compound	space group	functional	remark	result
Rb3TeO4Cl	P-43m	ML-r2SCAN+rVV10	-	predicted least direct gap 3.66 eV
Cu10Zn2Ge4S13	I-42m, no. 121	ML-r2SCAN shifted to the HSE06 gap	-	predicted onset above band gap 0.061 eV
Cu2NiAl	P4/mmm, no. 123	ML-DFT (r2SCAN)	-	least unscreened plasma energy over polarisations 5.94 eV
ordered Bi2Te1.5S1.5	R3m, no. 160	ML-HSE06+D3	-	predicted least direct gap 0.70 eV
Li3Fe(PO4)2	C2/c, no. 15	ML-r2SCAN+U shifted to the HSE06 gap	-	birefringence at 589 nm 0.045
Ir2AlAs	R-3m, no. 166	ML-DFT (r2SCAN)	-	colour CIELAB (L*) 77.8
Ca4RhGa	C2/c	ML-DFT (r2SCAN)	-	interband ε2 (0.5 eV) 59
Y5TiAu4	P4/mmm, no. 123	ML-DFT (r2SCAN)	-	density 8.98 g/cm³
Rb3VO2S2	Fmm2, no. 42	ML-r2SCAN+SOC	-	valence spin splitting coefficient α 0.0536 eV Å
Si30H48O2	P-1, no. 2	ML-r2SCAN+rVV10 shifted to the HSE06 gap	-	onset of direct absorption at 1 per μm 3.48 eV
Sm4Mg3Al	R-3m, no. 166	ML-DFT (r2SCAN)	-	elastic constant (C44) 26.0 GPa
C14H8ClNiN5O4	Cc, no. 9	ML-r2SCAN+rVV10	-	hole density of states mass 8.8 m_e
Rb2AgNbS4	Fddd, no. 70	ML-r2SCAN+rVV10	-	electron mass (along c) 7.5 m_e
copper zinc germanium sulfide	I-42m, no. 121	ML-DFT (r2SCAN)	-	widest phonon gap 56 cm-1
ThIr5(10-10)/GeSb2Te4(0001) stack	-	ML-r2SCAN+rVV10 with HSE06 band edges	this method failed a lab check	hole barrier 0.09 eV
Ba2HgCaSe4	C2/m, no. 12	ML-r2SCAN+rVV10 and r2SCAN	-	mean longitudinal polar phonon 19.4 meV